Surrogate-model predictions

compound & space group & system & theory & result \\
\hline
diamond-cubic Ge & Fd-3m & As on Ge's site next to interstitial K & estimated HSE & E$_{b}$ for Fermi energy at the valence band edge (isolated defects minus complex) -0.27 eV \\
zinc-blende gallium arsenide & F$\bar{4}$3m & pair made of a Te-for-As substitution and a Ni-for-Ga substitution & estimated HSE & E$_{b}$ for Fermi energy at mid-gap (isolated defects minus complex) 0.47 eV \\
c-silicon & - & pair made of a N interstitial and a Mn interstitial & ML-estimated HSE & E$_{b}$ for ($\mathrm{Mn_{i}}$-$\mathrm{N_{i}}$)$^{•}$ formed from $\mathrm{Mn_{i}}^{•}$ + $\mathrm{N_{i}}^{×}$ (isolated defects minus complex) 2.12 eV \\
3C-silicon carbide & F$\bar{4}$3m & pair made of a Zn-for-Si substitution and an Au-for-Si substitution & estimated HSE & E$_{b}$ for ($\mathrm{Au_{Si}}$-$\mathrm{Zn_{Si}}$)′′′ formed from $\mathrm{Au_{Si}}$′ + $\mathrm{Zn_{Si}}$′′ (isolated defects minus complex) -0.62 eV \\
monoclinic HfO2 & P21/c & F on O's site next to interstitial Li & ML-HSE & E$_{b}$ for ($\mathrm{F_{O}}$-$\mathrm{Li_{i}}$)$^{••}$ formed from $\mathrm{F_{O}}^{•}$ + $\mathrm{Li_{i}}^{•}$ (isolated defects minus complex) -0.19 eV \\
hexagonal lanthanum oxide & - & pair made of a Na interstitial and a Mg-for-La substitution & ML-HSE & E$_{b}$ for ($\mathrm{Mg_{La}}$-$\mathrm{Na_{i}}$)$^{•}$ formed from $\mathrm{Mg_{La}}^{×}$ + $\mathrm{Na_{i}}^{•}$ (isolated defects minus complex) 0.52 eV \\
h-BN & P63/mmc & Ba on B's site next to N on B's site & ML-estimated HSE & E$_{b}$ for neutral defects (isolated defects minus complex) 2.56 eV \\
zincite (zinc oxide) & - & pair made of a Co interstitial and an In-for-Zn substitution & ML-predicted HSE & E$_{b}$ for ($\mathrm{In_{Zn}}$-$\mathrm{Co_{i}}$)$^{•••}$ formed from $\mathrm{In_{Zn}}^{•}$ + $\mathrm{Co_{i}}^{••}$ (isolated defects minus complex) -1.17 eV \\